Estimated by a model fitted to DFT

With surrogate r²SCAN+rVV10, we obtain for cubic Ni₃Ge(111)/hexagonal Ta₅N₆(0001) a work of interfacial separation of 3.09 J/m².